Machine-learning estimates, not calculations

Within surrogate r2SCAN, B in interstitial configuration in charge state -1 in ZrO2 (tetragonal) is found to have an activation energy for migration of 1.62 eV.
C in interstitial configuration in charge state +2 in AlAs (zinc-blende) was studied in estimated HSE06, where its migration barrier equals 1.06 eV.
Zr on interstitial sites in charge state +4 in La2O3 (space group P-3m1) (hexagonal) was studied in surrogate r2SCAN, where its diffusion barrier equals 1.79 eV.
As_Te–V_Te pair in charge state +3 in ZnTe (space group F-43m) (zinc-blende) was studied in surrogate r2SCAN, where its activation energy for migration equals 1.32 eV.
Within ML-predicted HSE06, C_O bound to a nearest-neighbour O vacancy, q = +2 in rock-salt MgO is found to have an energy barrier for diffusion (excluding formation) of 2.88 eV.
Within ML-predicted HSE06, C on the Se site paired with a Se vacancy in charge state -2 in zinc-blende ZnSe is found to have a hopping barrier for long-range diffusion of 2.47 eV.
The 0 state of Ge atom at an interstitial site in zinc-blende ZnS was studied in estimated r2SCAN, where its migration barrier equals 0.78 eV.
Within estimated r2SCAN, Be on Sn moving with a neighbouring V_Sn [-6] in rutile SnO2 is found to have a long-range migration barrier of 2.02 eV.